# Machine-learning estimates for possibly hypothetical materials

ML-r²SCAN run on Mg-Pd-Pt compound MgPdPt (P6₃/mmc, #194), (101̄0) facet finished: surface energy = 1.55 J/m2
ML-r²SCAN run on LiCd₂AlS₄ (lithium cadmium aluminum sulfide) (I4mm, #107), (100) facet finished: surface energy = 0.49 J/m2
ML-r²SCAN, quasi-harmonic to first order run on LaCo₃Ge₂ (lanthanum cobalt germanide) (P6₃/mmc, #194) finished: mean linear thermal expansion coefficient at 300 K from r2SCAN = 12.4 ppm/°C
ML-HSE run on CdGeP2 (I-42d), Li on Cd's site (remark: further charges may be stable) finished: (0/-1) acceptor level above the valence band = 0.00 eV
ML-HSE06 with spin–orbit coupling run on AlAs0.3125P0.6875/In0.25Al0.75As on InP(001) (remark: this method failed a lab check) finished: valence band discontinuity ΔE_v (positive if higher in AlAs₀.₃₁₂₅P₀.₆₈₇₅) = -0.19 eV
ML-r²SCAN run on Ba₄Ra₂Y₃C₉O₁₅N₉ (R3, #146) finished: high-frequency dielectric constant ε_∞ (r2SCAN) = 3.28
ML-r²SCAN run on Rb₃RaP₂H₉Ir₄ (Pc, #7) finished: isotopically pure average lattice thermal conductivity at 300 K (r2SCAN, BTE) = 1.23 W/mK
ML-r²SCAN+rVV10 run on CsRbLi₄As₂ (cesium rubidium lithium arsenide) (Pmm2, #25) finished: formation enthalpy = -0.67 eV/atom